Values estimated by a neural network (not simulated directly)

| Compound | Space group | Case | Functional | Remark | Transition level above valence band (0/-1) [eV] |
|---|---|---|---|---|---|
| KAuNpSe3 | Cmcm | Se vacancy | ML-r²SCAN+rVV10 with HSE06 band edges | further charges may be stable | 1.31 |